Estimates, from a fitted model

For each compound: ML-estimated total thermal conductivity [W/(m K)]; ML-estimated modulus of rigidity [GPa]; ML-estimated atomic volume [Å³]
Na2Al2CdSe5 = 1.0 13 25.9
Cd0.5Co0.5Te = 2.5 16 27.6
LiCuGeS3 = 1.6 24 19.17
CeHgGeSe4 = 0.72 19 27.0
NiSn3As4 = 17 35 21.6
Sr4GdB3O10 = 1.5 40 13.62
HfNiSb = 11 59 17.40
Gd2Al6GeB8O26 = 6.6 90 9.17
Li0.6InAg0.4Te2 = 1.1 13 31.9
Zr2Ge12As7 (P-6) = 7.6 48 20.0
AgPSe2 = 0.76 14 22.3
CoBr (F-43m) = 3.5 11 22.3
LuPd2 = 25 50 17.68
Y2Si2Se7 = 1.5 19 26.2
SnGe0.1Si0.9Te3 = 0.62 11 31.7
MnSb2Se = 3.5 21 25.4
LiTlTe = 0.63 10 27.5
Rb2Be3Pd3S7 = 2.2 16 21.2
Si5(GeSb)2 = 8 38 23.1
P0.9Sb0.1F5 (P63/mmc) = 1.7 6.1 14.06
ZrSnPt = 10 70 21.1
VS5 = 3.2 11 21.1
Ca2.88Fe0.09Mn0.03Al2Pb0.1Si2.9O12 = 6.7 110 10.48
Sr5Li3Ni4Sb7 = 12 26 24.5
Ru3IrSe8 (Immm) = 6.1 80 17.74
As0.85P0.15 = 5.9 24 22.0
KSc(WO4)2 = 2.9 25 15.44
Cs3BSb2 = 0.8 5.6 43.4
KBiSeO = 0.9 19 24.3
In3AsSe3 = 1.5 16 28.4
BaIn2SiSe6 = 0.54 17 27.9
Rb5LiNdI9 = 0.35 6.0 44.0